Estimated by a model fitted to DFT

Task: estimate the estimated HSE06 result for the first-neighbour pair formed by the Si-on-O substitution and the Mg-on-Al substitution in α-Al2O3.
Answer: charge-conserving binding energy for Mg_Al(-1) + Si_O(+4) → Mg_Al–Si_O(+3) 2.42 eV

Q: What does surrogate HSE06 give for a nearest-neighbor pair of a C_i interstitial and boron substituting for germanium in germanium?
A: The neutral complex dissociation energy is 1.47 eV.

Task: estimate the surrogate HSE06 result for the first-neighbour pair formed by O at an interstitial site and a single B atom replacing Ga in beta-Ga2O3 [C2/m].
Answer: charge-conserving binding energy for B_Ga(0) + O_i(0) → B_Ga–O_i(0) 0.78 eV

Q: What does surrogate HSE06 give for substitutional Mo on the Hf site and F at an interstitial site on neighbouring sites in monoclinic HfO2?
A: The pair binding energy at total charge -1 is 0.07 eV.

Q: What does ML-predicted HSE06 give for substitutional boron on the nitrogen sublattice paired with a P_B substitution in bulk hexagonal BN?
A: The pair binding energy at total charge +1 is 3.87 eV.

Task: estimate the ML-predicted HSE06 result for the F_N-Ta_Ga complex in wurtzite GaN [P63mc].
Answer: binding energy of the neutral pair 0.97 eV

Task: estimate the ML-predicted HSE06 result for a nearest-neighbor pair of Sn on the Ti site and N substituting for O in anatase TiO2 [I41/amd] (remark: shallow levels aren't counted).
Answer: (+7/+5) level measured from the valence band maximum 1.29 eV

Q: What does ML-predicted HSE06 give for the nearest-neighbour configuration of the N-on-C substitution and Pd on the C sublattice in 4H-SiC (remark: shallow levels aren't counted)?
A: The transition level above valence band (0/-1) is 2.32 eV.

Q: What does estimated HSE06 give for the nearest-neighbour configuration of Ca occupying one Ga site and Sc at a site normally held by Ga in zinc-blende GaAs?
A: The E_B (neutral) is -0.03 eV.

Task: estimate the estimated HSE06 result for one N atom in an interstitial position as a nearest neighbour of a single F atom replacing O in litharge-type SnO (remark: shallow levels aren't counted).
Answer: +2/0 level, VBM-referenced 0.02 eV

Q: What does ML-HSE06 give for a complex of Sc occupying one Sn site and a single Mn interstitial at nearest-neighbour separation in rutile SnO2 [P42/mnm]?
A: The binding energy evaluated at mid-gap is 1.86 eV.

Task: estimate the ML-predicted HSE06 result for B on Zr's site next to P on O's site in m-ZrO2.
Answer: binding energy of the neutral pair 4.06 eV

Q: What does surrogate HSE06 give for a single In vacancy adjacent to Sc at a site normally held by In in bixbyite In2O3 [Ia-3]?
A: The binding energy (positive if they attract) (Sc_In(0) + v_In(-3) → Sc_In–v_In(-3)) is 0.14 eV.

Task: estimate the ML-HSE06 result for Re occupying one Si site with the V_Si defect as its nearest neighbour in α-quartz SiO2.
Answer: complex binding energy, Re_Si(0) + v_Si(-2) → Re_Si–v_Si(-2) 3.89 eV

Task: estimate the ML-estimated HSE06 result for Pd at a site normally held by Si and the Cd_Si substitutional defect on neighbouring sites in silicon.
Answer: binding energy (positive if they attract) (Cd_Si(0) + Pd_Si(0) → Cd_Si–Pd_Si(0)) 1.76 eV

Task: estimate the ML-predicted HSE06 result for a C interstitial beside As substituting for Ge in rutile GeO2 (remark: shallow levels aren't counted).
Answer: energy of the +3/+2 transition above the valence band top 1.82 eV

Q: What does ML-predicted HSE06 give for Si occupying one Ca site immediately neighbouring the H_i defect in CaF2 [Fm-3m] (remark: shallow levels aren't counted)?
A: The location of ε(-1/-3) above the valence band edge is 9.01 eV.

Q: What does estimated HSE06 give for the Hf_Ga-Ni_i complex in zinc-blende GaP [F-43m]?
A: The binding energy (positive if they attract) (between neutral defects) is 0.13 eV.

Q: What does surrogate r2SCAN give for the C interstitial carrying total charge -2 in ZnTe (zinc-blende)?
A: The activation energy for migration is 0.77 eV.

Task: estimate the ML-estimated HSE06 result for a vacant In site beside Nb at an In site in zinc-blende InP.
Answer: pair binding energy at total charge +1 1 eV

Task: estimate the estimated HSE06 result for Ta on the Al site paired with a N_i interstitial in wurtzite AlN [P63mc] (remark: shallow levels aren't counted).
Answer: transition level below conduction band (-2/-3) 0 eV

Q: What does estimated HSE06 give for a V_Hf vacancy next to a V_Hf vacancy in Hf0.5Zr0.5O2 in hafnia's polar orthorhombic form, with Hf and Zr in alternate (001) planes (remark: shallow levels aren't counted)?
A: The transition level for -1/-2 relative to the VBM is 1.6 eV.